# Surrogate-model predictions for real and hypothetical materials (not calculations)

Q: What does ML-r2SCAN+rVV10 give for CoInTiS3 (space group #11) (remark: without LO-TO splitting)?
A: The maximum zone-center phonon frequency (no LO-TO splitting) is 387 cm-1.

Task: estimate the ML-r2SCAN+rVV10 with HSE06 band edges result for RuAl(110) on a CaTiO3(100) (orthorhombic perovskite structure) substrate.
Answer: n-type barrier height 0.19 eV

Q: What does ML-r2SCAN give for Hf3Sn3ZnBi2 (space group P-62m)?
A: The plasma frequency ωp is 3.23 eV.

Task: estimate the ML-PBEsol result for Al2Fe4CoW (space group #1).
Answer: electron-phonon resistivity at 300 K 73 μΩ-cm

Q: What does ML-r2SCAN+rVV10 with HSE06 band edges give for NbN(100)/MoSi2N4 monolayer (remark: this method failed a lab check)?
A: The n-type barrier height is -0.15 eV.

Task: estimate the ML-HSE06 + SOC result for the CdS0.75Te0.25–In0.1875Al0.8125As0.375Sb0.625 heterointerface (substrate: In0.6875Ga0.3125As(001)) (remark: this method failed a lab check).
Answer: barrier height for electrons going from CdS0.75Te0.25 to In0.1875Al0.8125As0.375Sb0.625 1.06 eV

Q: What does ML-r2SCAN give for the (10-1) surface of Ti8Re (space group C2/m)?
A: The WF is 3.49 eV.

Q: What does ML-r2SCAN+U give for InCuF5 (space group C2/c)?
A: The formation energy per atom is -2.40 eV per atom.